| compound | functional | valence offset (film less substrate) [eV] |
|---|---|---|
| cubic SrN$_{2}$O$_{6}$(100)/orthorhombic Cu$_{3}$AsS$_{4}$(010) junction | ML-r²SCAN+rVV10 with HSE06 band edges | -3.92 |